At the ML-DFT-r2SCAN level, WCoP in Pnma shows a shear modulus of elasticity of 133 GPa.
According to ML-DFT-r2SCAN, Nb–Ge–Se glass (29 at.% Nb, 15 at.% Ge and 56 at.% Se) (remark: a learned potential made the glass) has a static relative permittivity of 15.7.